Surrogate-model predictions

Crystal, Theory, Work of interfacial separation [J/m^2]
orthorhombic Pd3S(001) on tetragonal MnIr(101), estimated r²SCAN+rVV10, 3.1